These calculated values have been blurred a little, so none is exact

Within approximate HSE06 hybrid DFT, a substitutional Y impurity at the Zr site paired with a substitutional C impurity at the O site in monoclinic ZrO₂ (remark: C_O–Y_Zr(+5) may not be converged; C_O(+6) may not be converged; the host may rearrange around Y_Zr(+1)) is found to have a pairing energy (Fermi level at the host's own trapped hole's level, energy cost of separating the pair) of 1.06 eV.
Within approximate HSE06 hybrid DFT, Bi at a substitutional site paired with Bi at a substitutional site in diamond-cubic Ge is found to have a (2+/0) charge transition level above the VBM of 0.26 eV.
Within approximate HSE06 hybrid DFT, a Ni interstitial defect paired with N at a substitutional site in diamond cubic Si is found to have a pairing energy ((N_Si–Niᵢ)⁺ formed from N_Si⁺ + Niᵢ⁰, energy cost of separating the pair) of -0.06 eV.
In on Ga's site next to Ti on Ga's site in beta-Ga2O3 (C2/m) was studied in approximate HSE06 hybrid DFT, where its pairing energy (neutral defects, energy cost of separating the pair) equals 0.48 eV.
Within approximate HSE06 hybrid DFT, a N-on-B antisite defect paired with a substitutional Mg impurity at the B site in h-BN (P6₃/mmc, #194) is found to have a (2+/+) charge transition level above the VBM of 0.05 eV.
A substitutional Si impurity at the Hf site paired with a substitutional La impurity at the Hf site in monoclinic HfO₂ (P2₁/c, #14) was studied in approximate HSE06 hybrid DFT, where its pairing energy (neutral defects, energy cost of separating the pair) equals 1.16 eV.
Within approximate HSE06 hybrid DFT, P at a substitutional site paired with Be at a substitutional site in diamond (C) is found to have a (0/−) charge transition level above the VBM of 1.91 eV.
Tiᵢ diffusion in wurtzite BeO (+2 charge state, unpaired electrons: 2) was studied in approximate r2SCAN meta-GGA, where its barrier to migration along the (0 0 1) plane equals 0.92 eV.
Se on S's site next to Ti on Mo's site in 2H-MoS2 (P63/mmc) was studied in approximate HSE06 hybrid DFT, where its pairing energy ((Se_S–Ti_Mo)⁰ formed from Se_S⁰ + Ti_Mo⁰, energy cost of separating the pair) equals -0.23 eV.
Beᵢ diffusion in fluorite-type CaF₂ (+2 charge state) was studied in approximate r2SCAN meta-GGA, where its migration barrier in all three dimensions equals 0.82 eV.
Within approximate HSE06 hybrid DFT, B on Si's site next to C on Si's site in beta-Si3N4 (P63/m) (remark: some electrons of B_Si–C_Si(-4) may be the host's own; B_Si–C_Si(-4) may not be converged) is found to have a (3−/4−) charge transition level above the VBM of 5.05 eV.
Within approximate r2SCAN meta-GGA, migration of the C_O–V_O pair in rutile SnO₂ (neutral, unpaired electrons: 2) (remark: At the lowest form or the saddle a carrier is only weakly bound, and spreads over much of the supercell) is found to have an E_m along [0 0 1] of 2.46 eV.
Within approximate HSE06 hybrid DFT, an In vacancy paired with a substitutional Zn impurity at the Ga site in CuAu-I ordered GaInAs₂ (P-4m2, #115) (alloy with ordered site occupancy) (remark: Zn_Ga–v_In(0) can rearrange into a lower defect; the host may rearrange around Zn_Ga–v_In(0); the host may rearrange around Zn_Ga–v_In(-2); at or just beyond a band edge in HSE06) is found to have a (0/2−) charge transition level above the VBM of 0.62 eV.
Within approximate HSE06 hybrid DFT, migration of the Ge_Ga–V_Ga pair in zinc-blende GaP (-2 charge state) is found to have a migration barrier in all three dimensions of 2.33 eV.
Within approximate HSE06 hybrid DFT, interstitial H next to interstitial H in ZrSiO4 (I41/amd) is found to have a pairing energy (p-type limit, E_F = E_v, energy cost of separating the pair) of 0.19 eV.
A W vacancy paired with a substitutional N impurity at the Se site in 2H-WSe₂ was studied in approximate HSE06 hybrid DFT, where its pairing energy ((N_Se–V_W)⁻ formed from N_Se⁻ + V_W⁰, energy cost of separating the pair) equals -0.24 eV.